Estimates for ideal, clean interfaces

## cubic SrSe (100)/cubic CoSb<sub>3</sub> (110) interface
ML-estimated r²SCAN+rVV10 results
W<sub>sep</sub>: 0.72 J/m^2

## cubic Ir (111)/tetragonal AgAlSe<sub>2</sub> (110) interface
ML-estimated r²SCAN+rVV10 results
remark: this method failed a lab check: work of separation
W<sub>sep</sub>: 1.96 J/m^2